Properties predicted by machine learning for real and hypothetical materials (not calculations):

ML-r²SCAN run on AgCrTi2O6 [R32] finished: enthalpy of formation = -2.58 eV/atom
ML-r²SCAN run on glassy Sn-Si-Hf-O-N (cation ratio Sn:Si:Hf = 55:34:11, N/(N+O) = 0.5) (remark: a learned potential made the glass) finished: static dielectric constant ε_0 = 17.8